Values estimated by a neural network for known or invented materials.

* V2O5 (Pmmn), (102)-oriented surface: ML-r²SCAN+rVV10 ionization potential (IP) 8.59 eV